crystal; space group; theory; static k value
AgIrS2; P63/mmc; ML-r2SCAN+rVV10; 11.0